Surrogate-model predictions

surrogate HSE gives S on O's site next to S on O's site in MgO (Fm-3m) a complex binding energy (energy released on pairing) for Fermi energy at the conduction band edge of 0.07 eV. surrogate HSE gives a pair made of a S-for-O substitution and an interstitial C atom (S_O–C_i) in A-lanthanum sesquioxide a complex binding energy (energy released on pairing) for S_O^0 + C_i^2+ → (S_O–C_i)^2+ of 0.76 eV. ML-HSE predicts that O on C's site next to Sn on Si's site in 4H-SiC (P63mc) has a complex binding energy (energy released on pairing) for neutral pair from neutral constituents of 1.14 eV. ML-estimated HSE predicts that a pair made of an In-for-Ti substitution and a Na-for-Ti substitution (In_Ti–Na_Ti) in rutile (titanium(IV) oxide) has a complex binding energy (energy released on pairing) for neutral pair from neutral constituents of 0.49 eV.